Ge16In8Se64Ta12 glass
functional: ML-r²SCAN
remark: a learned potential made the glass
static relative permittivity: 12.9

Si0.59Al0.19B0.14Ti0.08OxNy glass (N/(N+O) = 0.47)
functional: ML-r²SCAN
remark: a learned potential made the glass
static relative permittivity: 7.44